Estimates from a network trained on simulations for real and hypothetical materials (not first-principles results)

1. tetragonal intermetallic Sr7Cd5RhAu3 (P4/nmm), (1 0 0) face: ML-r²SCAN tensile surface stress averaged over directions 0.39 N/m
2. tetragonal intermetallic La3V2 (P4/mbm), (1 1 0) face: ML-r²SCAN tensile surface stress averaged over directions 0.70 N/m
3. HfSi2 (P3m1), (10-15) surface: ML-r²SCAN tensile surface stress averaged over directions 1.77 N/m
4. orthorhombic intermetallic Cu11ZnGa4 (Pmm2), (1 1 0) face: ML-r²SCAN tensile surface stress averaged over directions 2.20 N/m
5. orthorhombic titanium germanide (TiGe) (Cmcm), (0 6 1) face: ML-r²SCAN tensile surface stress averaged over directions 2.51 N/m
6. NbAl22Mo4Ru6 (P4/mmm), (103) surface: ML-r²SCAN tensile surface stress averaged over directions 2.44 N/m
7. monoclinic Sr2CaTeO6 (C2/m), (0 0 1) face: ML-r²SCAN tensile surface stress averaged over directions 0.14 N/m
8. tetragonal hafnium telluride (HfTe4) (P4/mcc), (1 1 0) face: ML-r2SCAN+rVV10 tensile surface stress averaged over directions -0.05 N/m
9. Ir8Al2Si (P4/mbm), (201) surface: ML-r²SCAN tensile surface stress averaged over directions 3.76 N/m
10. trigonal GeS2 (germanium disulfide) (P3121), (02-23) face: ML-r²SCAN tensile surface stress averaged over directions 0.14 N/m
11. trigonal nickel indium gallium fluoride (NiInGaF6) (P312), (0001) face: ML-r²SCAN tensile surface stress averaged over directions 0.10 N/m
12. HoAl3O6 (P21/m), (001) surface: ML-r²SCAN tensile surface stress averaged over directions 2.26 N/m
13. orthorhombic rubidium niobium sulfide (Rb3NbS4) (Pnma), (0 1 0) face: ML-r2SCAN+rVV10 tensile surface stress averaged over directions 0.09 N/m
14. tetragonal cesium rubidium cadmium iodide (CsRbCdI4) (P42/m), (1 0 1) face: ML-r2SCAN+rVV10 tensile surface stress averaged over directions 0.02 N/m
15. orthorhombic holmium zirconium sulfide (Ho2ZrS5) (Pnma), (1 0 1) face: ML-r2SCAN+rVV10 tensile surface stress averaged over directions 1.64 N/m
16. cubic intermetallic Rh3Pt (Pm-3n), (1 1 1) face: ML-r²SCAN tensile surface stress averaged over directions 3.07 N/m
17. trigonal bismuth hafnium iridium oxide (BiHfIrO6) (P-31c), (10-12) face: ML-r2SCAN+rVV10 tensile surface stress averaged over directions 0.17 N/m
18. TbPdAs (Pnma), (001) surface: ML-r²SCAN tensile surface stress averaged over directions 0.81 N/m
19. monoclinic calcium cadmium telluride (Ca2CdTe3) (Cc), (0 1 0) face: ML-r2SCAN+rVV10 tensile surface stress averaged over directions 0.23 N/m
20. monoclinic Y2S3 (yttrium sulfide) (P21/m), (0 0 1) face: ML-r2SCAN+rVV10 tensile surface stress averaged over directions 0.34 N/m
21. monoclinic BaSr3N2H2 (Cm), (0 1 0) face: ML-r²SCAN tensile surface stress averaged over directions 0.48 N/m
22. hexagonal intermetallic BaAg5 (P6/mmm), (0001) face: ML-r²SCAN tensile surface stress averaged over directions 0.78 N/m
23. orthorhombic intermetallic Cu5Au (Cmmm), (0 0 1) face: ML-r²SCAN tensile surface stress averaged over directions 1.79 N/m
24. orthorhombic intermetallic BaAu (Pnma), (2 1 0) face: ML-r²SCAN tensile surface stress averaged over directions 0.50 N/m
25. ZrCoZn (Cmcm), (001) surface: ML-r²SCAN tensile surface stress averaged over directions 1.52 N/m
26. tetragonal hafnium niobium germanide (Hf2NbGe2) (P4/mbm), (2 1 1) face: ML-r2SCAN+rVV10 tensile surface stress averaged over directions 1.91 N/m
27. rhombohedral intermetallic Ba3Al2Ga3Pd4 (R-3m), (10-14) face: ML-r²SCAN tensile surface stress averaged over directions 0.52 N/m
28. rhombohedral Y4Ge3S12 (R3c), (01-12) face: ML-r2SCAN+rVV10 tensile surface stress averaged over directions 0.73 N/m
29. orthorhombic Gd3NS3 (Pnma), (1 0 0) face: ML-r²SCAN tensile surface stress averaged over directions 0.50 N/m
30. C4H12N2O10Nb2V2 (P21/c), (001) surface: ML-r2SCAN+U+rVV10 tensile surface stress averaged over directions 0.25 N/m
31. monoclinic Bi(NO3)3 (P21/c), (1 0 0) face: ML-r2SCAN+rVV10 tensile surface stress averaged over directions 0.05 N/m
32. hexagonal NaGd3GeS7 (P63), (10-10) face: ML-r²SCAN tensile surface stress averaged over directions 0.73 N/m